Estimates, from a fitted model

# ML-estimated formation energy [eV/atom]; ML-estimated thermal conductivity [W/m·K]; ML-estimated atomic volume [Å³]; ML-estimated shear modulus [GPa]; ML-estimated Debye temperature [K]
Si2As = -0.12 25.9 20.5 41 397
Sr2TmNbWO9 = -3.14 1.00 13.47 60 389
Cd2As6 [No. 14] = -0.05 1.63 23.8 22 210
niobium monotelluride = -0.40 14.7 21.6 54 271
Tl2GeSe3 = -0.38 0.407 29.0 9 126
BH3N2 [No. 136] = -0.49 6.7 8.52 13 443
C6Br6 = 0.10 2.70 21.3 6.4 168
HgGdI5 = -1.02 0.478 41.3 7.1 99.6